Estimates for ideal, clean interfaces

formula; method; work of interfacial separation [J m⁻²]
Ru5Si3(010)/Ir2Si(100) interface; surrogate r²SCAN+rVV10; 4.48
TiSb2(112)/CoSi(111) interface; surrogate r²SCAN+rVV10; 2.49